Machine-learning estimates, not calculations

B1 TbTe(100)/TiSi2(001) [Cmcm] interface
functional: estimated r²SCAN+rVV10
ideal work of separation: 1.24 J/m2

cubic YH2(111)/body-centered cubic Na(110) interface
functional: estimated r²SCAN+rVV10
ideal work of separation: 0.55 J/m2

body-centered cubic Mo(100)/face-centered cubic Pd(100) interface
functional: estimated r²SCAN+rVV10
ideal work of separation: 4.91 J/m2

cubic ScPd3(110)/orthorhombic K2PtS2(011) interface
functional: estimated r²SCAN+rVV10
remark: this method failed a lab check: work of separation
ideal work of separation: 1.11 J/m2

CuAu(101)/cubic perovskite-structured KTaO3(110)
functional: estimated r²SCAN+rVV10
remark: this method failed a lab check: a work of adhesion's change between two substrates
ideal work of separation: 0.72 J/m2

rhombohedral Pt3Te4(0001)/L12 Ni3Si(110) interface
functional: estimated r²SCAN+rVV10
ideal work of separation: 2.26 J/m2

tetragonal BaHI(001)/cubic BaZrO3(100) interface
functional: estimated r²SCAN+rVV10
ideal work of separation: 0.26 J/m2

orthorhombic TiSi(110)/NaCl-type LiI(110) interface
functional: estimated r²SCAN+rVV10
remark: this method failed a lab check: work of separation
ideal work of separation: 0.48 J/m2

Zr(0001)/rock salt-structured TaC(001)
functional: estimated r²SCAN+rVV10
remark: this method has passed no lab check, and failed one on pairs that react
ideal work of separation: 3.45 J/m2

face-centered cubic Pd(111)/cubic PbSe(110) interface
functional: estimated r²SCAN+rVV10
remark: this method failed a lab check: work of separation
ideal work of separation: 1.85 J/m2

B2 SmRh(100)/rhombohedral NaRhO2(10-14) interface
functional: estimated r²SCAN+rVV10
remark: this method failed a lab check: work of separation
ideal work of separation: 2.98 J/m2

hexagonal Ru7B3(10-10)/tetragonal TeO2(110) interface
functional: estimated r²SCAN+rVV10
remark: this method failed a lab check: work of separation
ideal work of separation: 1.92 J/m2

cubic Laves phase YRh2(111)/rhombohedral PdCoO2(0001) interface
functional: estimated r²SCAN+rVV10
ideal work of separation: 4.57 J/m2

Co(0001) on B-ended YB2(0001) (aluminium diboride structure)
functional: estimated r²SCAN+rVV10
remark: this method has passed no lab check, and failed one on pairs that react
ideal work of separation: 5.61 J/m2

cubic Pd3Sn(100)/hexagonal NiSb(10-11) interface
functional: estimated r²SCAN+rVV10
ideal work of separation: 3.2 J/m2

P63/mmc ScTe(10-10) on Pnnm RuAs2(010)
functional: estimated r²SCAN+rVV10
remark: this method failed a lab check: work of separation
ideal work of separation: 0.9 J/m2

Fm-3m TbAs(100) on I4/m Ba2CaWO6(110)
functional: estimated r²SCAN+rVV10
remark: this method failed a lab check: work of separation
ideal work of separation: 1.46 J/m2

cubic TmMg(110)/body-centered cubic V(110) interface
functional: estimated r²SCAN+rVV10
ideal work of separation: 3.17 J/m2

hexagonal V2AlC(0001)/hexagonal Pt2Ge(10-10) interface
functional: estimated r²SCAN+rVV10
ideal work of separation: 4.89 J/m2

cubic TiC(100)/cubic SnF3(100) interface
functional: estimated r²SCAN+rVV10
remark: this method failed a lab check: work of separation
ideal work of separation: 0.7 J/m2

orthorhombic NiSi(001)/cubic ScAs(100) interface
functional: estimated r²SCAN+rVV10
ideal work of separation: 1.58 J/m2

B2 YbIn(110)/trigonal CuScS2(11-20) interface
functional: estimated r²SCAN+rVV10
remark: this method failed a lab check: work of separation
ideal work of separation: 1.49 J/m2

I-4 Ni3P(110) on Fm-3m HgPo(110)
functional: estimated r²SCAN+rVV10
ideal work of separation: 1.74 J/m2

tetragonal V3B2(110)/cubic YSe(100) interface
functional: estimated r²SCAN+rVV10
ideal work of separation: 2.57 J/m2

cubic BaF2(110)/half-Heusler LiAlSi(110) interface
functional: estimated r²SCAN+rVV10
ideal work of separation: 0.97 J/m2

trigonal Sm2O2S(01-11)/rhombohedral InF3(01-12) interface
functional: estimated r²SCAN+rVV10
ideal work of separation: 1.37 J/m2

trigonal Ti3O(0001)/tetragonal CoGa3(111) interface
functional: estimated r²SCAN+rVV10
ideal work of separation: 3.78 J/m2

cubic SrO(100)/rhombohedral BaGeF6(10-10) interface
functional: estimated r²SCAN+rVV10
ideal work of separation: 0.4 J/m2

hexagonal CdS(10-10)/hexagonal YSF(0001) interface
functional: estimated r²SCAN+rVV10
ideal work of separation: 0.87 J/m2

L12 TmIn3(100)/cubic Si(111) interface
functional: estimated r²SCAN+rVV10
remark: this method failed a lab check: work of separation
ideal work of separation: 2.35 J/m2

tetragonal Ti5Se4(110)/cubic LaMg(110) interface
functional: estimated r²SCAN+rVV10
ideal work of separation: 1.59 J/m2

Pm-3m ZrRu(110) on P63/mmc La(0001)
functional: estimated r²SCAN+rVV10
ideal work of separation: 2.82 J/m2